crystal, symmetry, functional, result
cobalt monoselenide, "P4/nmm, No. 129", ML-r²SCAN+rVV10, highest plasma frequency 3.59 eV
Sc2Ru3Ga, Fmmm, ML-r²SCAN, states at Fermi level 0.61 per eV per atom
La₁₀GeSbSe₈, "C2, No. 5", ML-r²SCAN, resistivity times mean free path along best axis 19.5 ×10⁻¹⁶ Ω m²
CaLa2S4, I-42d, ML-r²SCAN+rVV10 and r²SCAN, strongest infrared line's intensity 973 km/mol